Learned estimates of DFT results for known or invented materials:

Crystal & Space group & Method & Result \\
\hline
PtHf$_3$N$_2$(20$\bar{2}$1) slab & P6$_3$/mmc & ML-r2SCAN & surface formation energy 1.86 J m⁻² \\
LiYIn$_2$Br$_6$ & R3 & ML-HSE06 & predicted band gap 3.95 eV \\
Mg$_5$Sb$_4$O$_{15}$ & P1 & ML-HSE06 & predicted band gap 3.74 eV \\
AgAlS$_2$ & I$\bar{4}$2d & ML-r2SCAN+rVV10 & κ$_L$ (avg., isotopically pure, 300 K, r2SCAN-BTE) 1.06 W/(m K) \\